Neural-network predictions for real and hypothetical materials

Q: What does ML-HSE06 hybrid DFT give for BaSr2TaFeO7 (space group Fmm2)?
A: The predicted band gap is 3.2 eV.

Task: estimate the ML-r2SCAN meta-GGA result for ZnAsP (space group C2/m).
Answer: predicted band gap 0.0 eV